Approximate values from a learned model for known or invented materials.

We ran ML-r2SCAN meta-GGA on Zr2As (Pnma) and found that its predicted band gap is 0.00 eV.
We ran ML-PBEsol + SOC on YbCuAl (P-62m) and found that its phonon-limited resistivity at 300 K is 23.3 μΩ cm.
When BiPdSbO6 (P312) is calculated with ML-r2SCAN meta-GGA, the static dielectric constant is 23.6.
When Cs2AgTaSe4 (Fddd) is calculated with ML-r2SCAN and r2SCAN+rVV10, the static dielectric constant is 6.6.
When CaNbSbO6 (P-31c) is calculated with ML-r2SCAN meta-GGA, the electron effective mass is 1.03 electron masses.
When the (21-31) Sr3LaSc8 surface (R32) is calculated with ML-r2SCAN meta-GGA, the surface energy is 0.78 J/m².
We ran ML-r2SCAN+rVV10 on melt-quenched amorphous (Ta2O5)0.81(Sc2O3)0.19 (remark: a learned potential made the glass) and found that its formation energy is -3.16 eV/atom.
When the Hg0.1875Zn0.5Mg0.3125S0.25Te0.75/MgSe heterojunction, coherently strained to (001)-oriented ZnS is calculated with ML-HSE06 + SOC (remark: this method failed a lab check), the hole barrier from the first layer into the second is 1.72 eV.
When thallium in aluminum at 850 K is calculated with ML-r2SCAN meta-GGA, the free energy of segregation to grain boundaries is -0.74 eV.
When Ca6GdFe3SiIr3O21 (C2/c) is calculated with ML-HSE06 hybrid DFT, the predicted band gap is 0.66 eV.
When melt-quenched amorphous (ZrO2)0.857(Al2O3)0.143 is calculated with ML-r2SCAN with HSE06's shift (remark: a learned potential made the glass; this method failed a lab check), the predicted Tauc gap is 5.21 eV.
We ran ML-r2SCAN with HSE06 band edges on TiPdGe on Si(110), with segregated Sb (remark: this method failed a lab check) and found that its electron barrier is 0.29 eV.
We ran ML-r2SCANh on Ca3Mg3Te2O12 (Ia-3d) and found that its electronic permittivity is 3.09.
When amorphous Ti52Sc29Zr11Pb8 oxide is calculated with ML-r2SCAN+rVV10 (remark: a learned potential made the glass), the Young's modulus is 117 GPa.
We ran ML-r2SCAN and r2SCAN+rVV10 on HfCo2F8 (C2/m) and found that its electronic permittivity is 2.47.
When the (20-1) Sr2RuSi2 surface (C2/m) is calculated with ML-r2SCAN meta-GGA, the surface energy is 0.49 J/m².
When KLiTlCl3 (P21/m) is calculated with ML-r2SCAN+rVV10, the formation energy is -1.82 eV per atom.
When R-3c AlF3 (0001)/F-43m BeS (110), coincidence cell 2 is calculated with ML-r2SCAN+rVV10 with HSE06 band edges, the valence offset (film less substrate) is -5.49 eV.
When ScAgTe2 (Amm2) is calculated with ML-r2SCAN+rVV10, the plasma frequency is 2.76 eV.
When BiGa(SeO3)3 (P212121) is calculated with ML-HSE06 hybrid DFT, the electronic permittivity is 3.64.
We ran ML-r2SCAN meta-GGA on K4Ti2ZnAs4 (P-42m) and found that its hole mass is 4.2 m_e.
When CaCoTe2O8 (Cmmm) is calculated with ML-HSE06 hybrid DFT, the predicted band gap is 1.68 eV.
When BaSr10In2Ga14Bi (P-1) is calculated with ML-r2SCAN meta-GGA, the plasma frequency is 1.86 eV.
When Ga3AlSb4 (P-43m) is calculated with ML-r2SCAN+rVV10, the formation energy is -0.19 eV per atom.
We ran ML-r2SCAN meta-GGA on Hf3MoAl2 (P-3m1) and found that its phonon-limited resistivity at 300 K is 49 μΩ cm.
When crystalline ReN in contact with HfO2 is calculated with ML-r2SCAN meta-GGA (remark: a learned potential made the glass), the unrelaxed work of separation is 2.12 J/m².
We ran ML-r2SCAN meta-GGA on amorphous In62Ge23Si15 oxide (remark: a learned potential made the glass) and found that its static dielectric constant is 12.3.
When melt-quenched amorphous Si23Se26S51 (at.%) is calculated with an ML model of a learned potential, the density is 2.26 g/cm³.
When Ir (111) in contact with N-ended ε-Fe2N-type Ta2N (−12−11) is calculated with ML-r2SCAN+rVV10 (remark: this method failed a lab check), the work of separation is 4.28 J/m².
We ran ML-r2SCAN meta-GGA on the (211) surface of FePtInO5 (Pbam) (from the bulk band edges) and found that its ionization energy is 6.12 eV.
We ran ML-r2SCAN meta-GGA on ordered Mg0.5Zn0.5Au3 (P4/mmm) and found that its predicted band gap is 0.00 eV.
When Sr3Bi8ZnO24 (P-31m) is calculated with ML-r2SCAN+rVV10, the hole mass is 7.4 m_e.